Machine-learning estimates, not calculations

At the ML-predicted HSE06 level, Cr on C's site next to interstitial Cl in 4H-SiC (remark: shallow levels aren't counted) shows a transition level above valence band (+1/0) of 2.35 eV. According to surrogate HSE06, the O_Zr-Sr_Hf complex in HfZrO4 (Pc) (an ordered alloy) (remark: shallow levels aren't counted) has a transition level above valence band (+1/0) of 0.98 eV. According to estimated r2SCAN, the -2 state of C_int in CdTe (zinc-blende) has a migration enthalpy of 0.89 eV. According to estimated HSE06, Cl on S's site next to interstitial vanadium (V, which isn't a vacancy) in 2H-MoS2 (P63/mmc) has a complex binding energy (positive if bound) for neutral pair from neutral constituents of 0.61 eV.